compound, space group, case, theory, remark, result
Ag₂VS₂(AsS₄), P-1, "point defect Asᵢ, under the most favorable growth conditions for the defect", ML-r2SCAN with HSE06 band edges, further charges may be stable, defect formation enthalpy with the Fermi energy at midgap 1.36 eV
K₂PdCl₆(100) on an YScO₃(001) substrate, -, -, ML-r2SCAN+rVV10, this method failed a lab check, ideal work of separation (W_sep) 0.38 J/m2
"glassy Y–Si–Sc–Ta–O (12.9 at.% Y, 11.5 at.% Si, 6.8 at.% Sc, 4.7 at.% Ta and 64.2 at.% O)", -, -, ML-HSE, a learned potential made the glass, estimated E_g including tail states 5.35 eV
Mg₃Te₂Sn, P4/mmm, (101) surface, ML-r²SCAN, -, surface energy 0.32 J/m2
CaYAl₆, P4/mmm, -, ML-r²SCAN, -, formation enthalpy -0.29 eV/atom
KBaScWO6, F-43m, "(311) surface, from the bulk band edges", ML-HSE, -, E_vac − E_VBM 6.37 eV
Y2Se2S, C2/m, -, ML-r2SCAN+rVV10, -, hole effective mass 0.78 mₑ
La₂O₂Se(01-11) on a Zr₂S₉(001) (P-1) substrate, -, -, ML-r2SCAN+rVV10, this method failed a lab check, ideal work of separation (W_sep) 0.30 J/m2